At the ML-HSE06 level, Cs4SnBr6 [P212121] shows a predicted band gap of 4.23 eV.
According to ML-HSE06, Ba2LaKTi4O12 [I4/mmm] has a predicted band gap of 3.27 eV.